Approximate values from a learned model (not first-principles results).

formula	functional	remark	Young's modulus [GPa]
a-Co₅₀Y₁₈Mo₁₁Si₂₁	ML-r2SCAN	a learned potential made the glass; the modulus is about 15% above a fully relaxed glass's	120
amorphous Ta51Ba25Ge13Fe11 oxide	ML-r2SCAN+rVV10	a learned potential made the glass	68
non-crystalline Ge₁₅Te₂₂Se₆₃	ML-r2SCAN+rVV10	a learned potential made the glass	14.8
non-crystalline Si₃₇B₁₈C₅H₄₀ (1.872 g/cm3)	ML-r2SCAN+rVV10	a learned potential made the glass	69